Machine-learning estimates, not calculations

With ML-DFT-HSE06, we obtain for a Mn–Ti defect pair (Mn_Al–Ti_Al) in wurtzite AlN [P6_3mc, hexagonal] a pair binding energy for (Mn_Al–Ti_Al)^{-} from Mn_Al^{-} + Ti_Al^{0} (positive means attraction) of 0.3 eV.

With ML-DFT-HSE06, we obtain for a vacancy–Be defect pair (Va_Si–Be_i) in diamond cubic Si [Fd-3m, cubic] a pair binding energy for Fermi energy at the valence band edge (positive means attraction) of 1.32 eV.

Calculations on a F–W defect pair (F_C–W_Si) in 4H-CSi [P6_3mc, hexagonal] with estimated DFT-HSE06 yield a pair binding energy for (F_C–W_Si)^{3+} from F_C^{+} + W_Si^{2+} (positive means attraction) of 0.4 eV.

With estimated DFT-r2SCAN, we obtain for diffusion of the Se_O-Va_O complex in monoclinic HfO2 [P2_1/c, monoclinic] (q=0) a migration barrier of 3.2 eV.